Estimates from a network trained on simulations for possibly hypothetical materials.

ML-r2SCAN with HSE06 band edges run on 4H-SiC(0001) covered by TiPt3 (remark: this method failed a lab check) finished: electron barrier = 1.88 eV
ML-r2SCAN+rVV10 with HSE06 band edges run on monoclinic Li3TaO4(001)/cubic CaO(100) heterointerface finished: valence offset (film less substrate) = -1.02 eV
ML-r2SCAN+rVV10 run on MnCuP2 in Im-3m, #229 finished: energy of formation = -0.11 eV/atom
ML-r2SCAN+rVV10 run on monolayer MoSe2 on Nb2CS2 finished: unrelaxed work of separation = 0.37 J/m²